Machine-learning estimates for possibly hypothetical materials (not calculations):

compound, space group, case, theory, result
YCrB4-type YbAlB4, -, -, ML-r2SCAN, "resistivity × MFP, worst axis 39.9 ×10⁻¹⁶ Ω m²"
BaMgLaH4, P213, -, ML-r²SCAN shifted to the HSE06 gap, direct-transition absorption onset at α = 10 × 10⁴ cm⁻¹ 1.87 eV
MgFeO(BO3) warwickite, -, -, ML-r²SCAN+U and HSE06, highest polar longitudinal optical phonon frequency 1427 cm-1
Mg2Ir7, P63/mmc, -, ML-r2SCAN, minimum unscreened plasma frequency 3.16 eV
Np6Tl2GaO18, P42/mnm, -, ML-r²SCAN+rVV10, volumetric mass density 8.85 g/cc
BaLa2Mg9, R-3m, -, ML-r2SCAN, Im ε_inter at ħω = 3 eV 7.8
Sr2MoAl3, R-3m, -, ML-r2SCAN, cohesion energy 3.46 eV/atom
Mo2Ga2SnSb, I-42d, -, ML-r2SCAN, vibrational free energy F_vib at T = 1000 K -392 meV/atom
K2CaMnAl2(PO4)2(OH)2F4, P-1, -, ML-r²SCAN+U, energy distance to the next-lowest conduction band with the same spin orientation 0.78 eV
KSmSe2, R-3m, -, ML-r²SCAN+rVV10, hole effective mass along [001] 3.1 m_e
SrGeSi3O9, P-6c2, at 300 K, ML-r2SCAN, "anharmonic linewidth/frequency (heat-capacity-weighted, %) 1.55"
CsCe2Br6, P-31m, -, ML-r²SCAN+U+rVV10, ΔHf (incl. SOC) -2.04 eV/atom